ML estimates for known or invented materials

We ran ML-r²SCAN on Mg5AlSn [#12] and found that its ΔH_f is 0.0 eV atom⁻¹.

We ran ML-r²SCAN+rVV10 with HSE06 band edges on C2/m Zn2V2O7(110) on P21/m HfSe3(001) and found that its valence band offset of Zn2V2O7 with respect to HfSe3 is -2.4 eV.

When Ni2SnTe8Pd [#160] is calculated with ML-r²SCAN+rVV10, the B_0 is 50 GPa.

When GaSe(0001) [P63/mmc]/Ge2Sb2Te5(0001) [P-3m1] is calculated with ML-r²SCAN+rVV10 (remark: this method failed a lab check), the ideal work of separation is 0.2 J m-2.

When Ca2Sn4CuGe3 [#115] is calculated with ML-r²SCAN, the modulus of rigidity is 11 GPa.

We ran ML-r²SCAN on Y4MgO6 [#63] and found that its ΔH_f is -3.4 eV atom⁻¹.

We ran ML-r²SCAN on a-Fe–Co–Ti (53 at.% Fe, 29 at.% Co and 18 at.% Ti) (remark: a learned potential made the glass) and found that its per-atom formation energy is 0.0 eV atom⁻¹.

When Cs3MnTl3PdBr10 [#96] is calculated with ML-r²SCAN+rVV10, the average electron effective mass is 1.8 mₑ.